Output of a DFT surrogate for known or invented materials (not calculations).

B2BeGeN4 (space group I-42m, #121), aluminum-for-beryllium substitution by ML-r2SCAN with HSE06 band edges (remark: further charges may be stable) -> trap level Et − Ev (+1/0) 4.81 eV
O3Y2 (space group Ia-3, #206), barium-for-yttrium substitution by ML-HSE (remark: further charges may be stable) -> trap level Et − Ev (+1/0) 0.58 eV
K3NbO3S (space group P21/m), S vacancy by ML-HSE (remark: further charges may be stable) -> trap level Et − Ev (+1/0) 2.66 eV
H3KNO3P (space group P63, #173), oxygen monovacancy by ML-HSE (remark: further charges may be stable) -> trap level Et − Ev (+1/0) 2.46 eV